Al0.8Si0.2O0.64N0.64 in contact with Si; ML-r²SCAN with hybrid band edges, after melting in r²SCAN (remark: this method failed a lab check); conduction band offset (CBO, barrier for electrons): 1.3 eV